Machine-learning estimates for real and hypothetical materials (not first-principles results).

[ML-DFT (r2SCAN)] (0 0 1)-oriented monoclinic NO2SiY surface in C2/c, no. 15, from the bulk band edges: ionization potential = 5.90 eV
[ML-DFT (r2SCAN)] amorphous Al60Fe21Ca19 oxide (remark: a learned potential made the glass): static dielectric constant = 10.2
[ML-DFT (r2SCAN)] trigonal Sb3ScSe6 in P-31c, no. 163: bulk modulus = 22.4 GPa
[ML-vdW-DF3-opt2] B2Se5 in C2: predicted band gap = 1.19 eV